Machine-learning estimates, not calculations

| formula | theory | work of separation [J/m²] |
|---|---|---|
| NbRh₃(100)/SrRuO₃(010) stack | ML-r2SCAN+rVV10 | 4.6 |